Neural-network predictions for real and hypothetical materials (not first-principles results):

Formula & Method & Remark & Formation energy [eV per atom] \\
\hline
amorphous Al56Hf29Si15 oxide & ML-r2SCAN+rVV10 & a learned potential made the glass & -3.33 \\